# Approximate values from a learned model for possibly hypothetical materials

Q: What does ML-HSE06 with spin–orbit coupling give for GaSb/Al0.125Ga0.875Sb on Al0.5Ga0.5Sb(001) (remark: this method failed a lab check)?
A: The electron barrier from the first layer into the second is 0.07 eV.

Task: estimate the ML-r2SCAN+rVV10 with HSE06 band edges result for the single-layer WSSe (S side down)/Ir (100) interface (remark: this method failed a lab check).
Answer: electron barrier 0.80 eV

Task: estimate the ML-HSE06 with spin–orbit coupling result for the junction between AlGaSb (12.5% Al) and InAlAs (12.5% In) (substrate: Al$_{0.8125}$Ga$_{0.1875}$Sb(001)) (remark: this method failed a lab check).
Answer: hole barrier from the first layer into the second 0.67 eV

Task: estimate the ML-r2SCAN+U result for Ni$_2$ZrO$_4$ (space group P2$_1$/c, No. 14).
Answer: estimated band gap 3.34 eV

Q: What does ML-r²SCAN give for the Si (110)–NbRh interface, with Au segregation?
A: The interface energy is -0.22 J/m².

Q: What does ML-r2SCAN+rVV10 give for the (001) surface of KRb2Dy3Se6 (space group P21) (from the bulk band edges) (remark: 4f levels left out)?
A: The ionization potential is 2.06 eV.

Task: estimate the ML-r2SCAN with HSE06 band edges result for a Cl-on-O substitution (Cl$_\text{O}$) in LaNbO$_4$ (space group I4$_1$/a, No. 88) (remark: further charges may be stable).
Answer: transition level above valence band (0/-1) 4.82 eV

Q: What does ML-HSE06 give for a neutral O vacancy in K2GeWO6 (space group R3) (O-rich)?
A: The formation energy is 4.09 eV.